Estimates, from a fitted model

Each compound, then its ML-estimated bulk modulus [gigapascals]
Os4EuP12: 181
TaC0.931Cl0.049: 327
Tb2Ge4N6C (P21/c, No. 14): 115
Mn0.27Fe0.73O (Fm-3m): 148
La2F3: 67
Na0.92Sb0.08: 9.0
Fe2Ho2S2O9: 83
IrRu1.92V0.08: 321
Ni2Te5: 55
Co0.94Al2.06O4 (Fd-3m, No. 227): 218
NiFeInO4: 179
Mg0.98Fe0.02O2H2: 42.1
PtCr2: 216
Ni4YGe12: 114
Zn0.91Mn0.09Se: 64
B0.9Ir0.1: 246
NaP(SiO3)2: 58
Os2KS6: 49.3
CrZnO3: 181
AgAl0.8Fe0.2Si2O6: 115
CuCoSeO: 109
EuZn0.2Ni1.571As1.8Co0.369: 71
Hg2Cd2Ge3Se3S4: 37.0
Pr2Se2S: 70